Surrogate-model predictions

crystal & theory & work of separation [J/m²] \\
\hline
Mg(0001) (P6₃/mmc)/SrHg(110) (Pm3̄m) interface & surrogate r2SCAN+rVV10 & 1.2 \\